Machine-learning estimates, not calculations

Within estimated HSE06, a complex of an extra Mn atom between lattice sites and substitutional Ta on the Ga site at nearest-neighbour separation in wurtzite GaN [P63mc] is found to have a neutral complex dissociation energy of 0.94 eV.

A Cl_Si substitution paired with a P_Si substitution in zinc-blende SiC was studied in estimated HSE06, where its pair binding energy at total charge 0 equals 0.89 eV.

The In_Hf-N_O pair in polar orthorhombic HfO2 was studied in ML-HSE06 (remark: shallow levels aren't counted), where its +3/+2 level, VBM-referenced equals 1.31 eV.

The Ni_N-V_N pair in rock-salt TiN was studied in ML-estimated r2SCAN, where its energy barrier for diffusion (excluding formation) equals 3.34 eV.

Substitutional W on the Al site paired with Be on the Al sublattice at nearest-neighbour distance in alpha-Al2O3 [R-3c] was studied in ML-estimated HSE06, where its binding energy of the pair in charge state -1 equals 0.19 eV.

Interstitial Mn immediately neighbouring the Si vacancy in diamond cubic Si was studied in ML-predicted HSE06 (remark: shallow levels aren't counted), where its E(0/-1) − E_VBM equals 0.89 eV.

Ta on the Si sublattice immediately neighbouring substitutional Se on the N site in β-Si3N4 was studied in estimated HSE06, where its binding energy when E_F lies at mid-gap equals -0.45 eV.

The first-neighbour pair formed by Mg at a site normally held by Sc and Ti occupying one Sc site in cubic Sc2O3 was studied in surrogate HSE06, where its binding energy (positive if they attract) (Fermi level at the conduction band's bottom) equals -0.18 eV.

Within ML-estimated HSE06, a fluorine atom occupying an oxygen site next to fluorine on the oxygen site in cuprite (Cu2O) (remark: shallow levels aren't counted) is found to have a thermodynamic charge transition level (0/-1) from the valence band of 1.4 eV.

Within estimated HSE06, one Zn atom in place of a host Zr atom directly beside Ga on the Zr sublattice in zircon (ZrSiO4) is found to have an association energy for Ga_Zr(-1) + Zn_Zr(-2) → Ga_Zr–Zn_Zr(-3) of -0.45 eV.

Ga on N moving with a neighbouring V_N in TaN [P-6m2] (WC-type) was studied in ML-estimated r2SCAN, where its migration enthalpy equals 4.97 eV.

Mn migration by the interstitial mechanism in ZnTe [F-43m] (zinc-blende, charge +3) was studied in surrogate r2SCAN, where its activation energy for migration equals 0.74 eV.

Within ML-estimated HSE06, C on O's site next to Na on Ga's site in β-Ga2O3 is found to have a binding energy with pair and constituents neutral of 4.16 eV.

Within ML-predicted HSE06, Sc on the Hf site next to W substituting for Hf in hafnon, HfSiO4 (remark: shallow levels aren't counted) is found to have a location of ε(0/-1) above the valence band edge of 3.94 eV.

Within ML-HSE06, Lu on Si's site next to interstitial O in α-quartz SiO2 [P3221] is found to have a binding energy when E_F lies at the valence band's top of 1.86 eV.

Al on Mo's site next to N on S's site in 2H-MoS2 was studied in surrogate HSE06 (remark: shallow levels aren't counted), where its ε(0/-1) measured down from the conduction band edge equals 1.29 eV.

Within ML-r2SCAN, the 0 state of O atom at an interstitial site in C [Fd-3m] (diamond-cubic) is found to have a hopping barrier for long-range diffusion of 3.55 eV.

Interstitial H paired with Fe on the Al sublattice at nearest-neighbour distance in wurtzite AlN was studied in ML-predicted HSE06, where its complex binding energy, Fe_Al(-1) + H_i(-1) → Fe_Al–H_i(-2) equals -0.21 eV.

Within ML-estimated HSE06, the nearest-neighbour pair of Si occupying one O site and Br at a site normally held by O in wurtzite ZnO [P63mc] is found to have a defect-pair binding energy for Br_O(+1) + Si_O(+2) → Br_O–Si_O(+3) of -0.38 eV.

The Cr_i defect immediately neighbouring the Se_F substitutional defect in fluorite CaF2 was studied in surrogate HSE06, where its binding energy (positive if they attract) (Se_F(-1) + Cr_i(0) → Se_F–Cr_i(-1)) equals 0.64 eV.

Within ML-HSE06, La on Ti's site next to interstitial C in rutile TiO2 is found to have a complex binding energy with E_F at the host's own trapped hole's level of 0.04 eV.

Within ML-HSE06, the In_B-Ta_B pair in cubic BN (remark: shallow levels aren't counted) is found to have a ε(+2/+1) − E_V of 3.22 eV.

Within ML-r2SCAN, interstitially diffusing B with charge +1 in monoclinic ZrO2 is found to have an energy barrier for diffusion (excluding formation) of 1.23 eV.

Mobile interstitial Sn carrying total charge +4 in orthorhombic YF3 was studied in estimated r2SCAN, where its migration enthalpy equals 2.07 eV.